Estimated by a model fitted to DFT

Compound & System & Functional & Remark & Result \\
\hline
ZnO (zinc(II) oxide) & chromium in an interstitial position paired with carbon replacing zinc & surrogate HSE06 & - & binding energy of the complex (positive = bound) for $\mathrm{C_{Zn}}^{••}$ + $\mathrm{Cr_{i}}^{•}$ -> ($\mathrm{C_{Zn}}$-$\mathrm{Cr_{i}}$)$^{•••}$ 0.33 eV \\
GaP (gallium(III) phosphide) & chlorine in an interstitial position paired with rhenium replacing gallium & surrogate HSE06 & shallow levels aren't counted & (0/-) acceptor level above the valence band 1.39 eV \\